# Properties predicted by machine learning (not calculations)

We ran ML-r2SCAN shifted to the HSE06 gap on Ca2ZnCrN4 [Pmn21] and found that its refractive index at long wavelengths is 2.6. We ran ML-r2SCAN shifted to the HSE06 gap on Mn3Mg3CaBa2S9 [I-4m2] and found that its refractive index at long wavelengths is 2.2. We ran ML-r2SCAN shifted to the HSE06 gap on CuYSrSe2S [Cmcm] and found that its refractive index at long wavelengths is 2.5. We ran ML-r2SCAN shifted to the HSE06 gap on lanthanum magnesium tantalum phosphide (LaMg2TaP4) [Pmn21] and found that its refractive index at long wavelengths is 2.9. We ran ML-r2SCAN+rVV10 shifted to the HSE06 gap on francium potassium gadolinium iodide (Fr2KGdI6) [Fm-3m] and found that its refractive index at long wavelengths is 1.8. We ran ML-r2SCAN shifted to the HSE06 gap on BiCsBrF3 [C2/m] and found that its refractive index at long wavelengths is 1.8. When LiZr2As3O12 [R-3c] is calculated with ML-r2SCAN shifted to the HSE06 gap, the refractive index at long wavelengths is 1.7. We ran ML-r2SCAN+rVV10 shifted to the HSE06 gap on rubidium mercury uranium sulfide (Rb3Hg2US6) [C2/m] and found that its refractive index at long wavelengths is 2.2.